Machine-learning estimates for materials that may not exist (not simulated directly).

BaZnPbS4 (I222), (100) surface; ML-r2SCAN meta-GGA; surface energy σ 0.3 J/m²
Ag2ScTe3(010) surface (Cc); ML-r²SCAN+rVV10; surface energy σ 0.4 J/m²
LuW3Ga2(10-11) surface (P6/mmm); ML-DFT (PBEsol); surface energy σ 2.3 J/m²
Ta3CAs(131) surface (Cmcm); ML-r2SCAN meta-GGA; surface energy σ 1.6 J/m²
Ti3RhIr2 (Cmmm), (221) surface; ML-r2SCAN meta-GGA; surface energy σ 2.1 J/m²
SnHgF5(021) surface (Cm); ML-r2SCAN meta-GGA; surface energy σ 0.2 J/m²
Mg3Cu2Ni(211) surface (Fd-3m); ML-r2SCAN meta-GGA; surface energy σ 1.3 J/m²
Nb3P (Pm-3n), (321) surface; ML-r2SCAN meta-GGA; surface energy σ 2.2 J/m²
BeCdGe2P4(121) surface (I-4); ML-r²SCAN+rVV10; surface energy σ 1.0 J/m²
Sr2TmNbO6(011) surface (P21/c); ML-r2SCAN meta-GGA; surface energy σ 1.3 J/m²
Li14Ni3Au2B10C10(0001) surface (R-3m); ML-r²SCAN+D4; surface energy σ 0.4 J/m²
ThCuSi(30-31) surface (P63/mmc); ML-r2SCAN meta-GGA; surface energy σ 1.5 J/m²
LaGaP2 (P6/mmm), (0001) surface; ML-r²SCAN+rVV10; surface energy σ 0.7 J/m²
CaCoSn6Rh3 (Fmm2), (100) surface; ML-r2SCAN meta-GGA; surface energy σ 1.0 J/m²
Na3Y2PuS6 (C2/m), (010) surface; ML-r2SCAN meta-GGA; surface energy σ 0.7 J/m²
PbP2Se3 (I4/mmm), (103) surface; ML-r²SCAN+rVV10; surface energy σ 0.2 J/m²